crystal, symmetry, theory, electron effective mass m* [mₑ]
EuScH2I2, #99, ML-r2SCAN+rVV10, 0.91
BiSb24As7S48, Cm, ML-r²SCAN, 0.72
Ba3Al2TeO9, #71, ML-r²SCAN, 0.43
MgV2O6, #12, "ML-HSE06 with spin-orbit coupling where it matters, over all directions", 3.4